Values estimated by a neural network for possibly hypothetical materials:

[ML-DFT-r2SCAN] cubic LuZr26O54 (No. 225): Drude plasma energy ħΩ_p = 0.87 eV
[ML-r2SCAN+rVV10] monoclinic La6Sb3As2Te (No. 12): Drude plasma energy ħΩ_p = 2.68 eV